# Neural-network predictions for possibly hypothetical materials

compound & space group & system & theory & remark & result \\
\hline
(TiO$_2$)$_{0.684}$(Bi$_2$O$_3$)$_{0.184}$(Ga$_2$O$_3$)$_{0.099}$(Ta$_2$O$_5$)$_{0.033}$ glass & - & - & ML-r²SCAN & a learned potential made the glass & ε(0) 26.8 \\
(SnO$_2$)$_{0.592}$(GeO$_2$)$_{0.235}$(WO$_3$)$_{0.153}$(Al$_2$O$_3$)$_{0.02}$ glass & - & - & ML-r2SCAN with HSE06's shift & a learned potential made the glass; this method failed a lab check & predicted Tauc gap 3.38 eV \\
film of a-Hf$_{0.8}$P$_{0.2}$O$_{1.8}$N$_{0.2}$ on GaN & - & - & ML-r2SCAN with hybrid band edges & a learned potential made the glass; this method failed a lab check & conduction band discontinuity ΔE$_c$ (positive if higher in Hf$_{0.8}$P$_{0.2}$O$_{1.8}$N$_{0.2}$) 2.20 eV \\
Ti₇MnC₈ & Fm3̄m & migration of the C interstitial, path: the easiest & ML-r2SCAN on a learned potential's paths & - & E$_m$ 0.70 eV \\
Be(0001)/Na$_2$O(111) (antifluorite structure) & - & - & ML-r2SCAN+rVV10 with HSE06 band edges & - & electron Schottky barrier 2.77 eV \\
orthorhombic ZrPtGe(101)/GaCSb(0001) [R-3m] contact & - & - & ML-r2SCAN+rVV10 with HSE06 band edges & this method failed a lab check & electron Schottky barrier 0.20 eV \\
amorphous Ta59Sr41 oxide & - & - & ML-r2SCAN+rVV10 & a learned potential made the glass & energy of formation ΔE$_f$ -3.21 eV/atom \\
hexagonal Zn(0001)/monoclinic Ag$_2$SiS$_3$(001) contact & - & - & ML-r2SCAN+rVV10 with HSE06 band edges & this method failed a lab check & electron Schottky barrier 1.08 eV \\